| compound | space group | method | hole effective mass [m_e] |
|---|---|---|---|
| Br7Cs4O5Pd2Ti2 | R-3m, no. 166 | ML-DFT-r2SCAN | 3.9 |
| RbGaSe3 | P21/c | ML-r2SCAN+rVV10 | 1.70 |
| MnO6Sb2Ti | R3, no. 146 | ML-r2SCAN+U | 2.87 |
| Bi3Cl19K6Na3Rb | P-42m, no. 111 | ML-r2SCAN+rVV10 | 2.83 |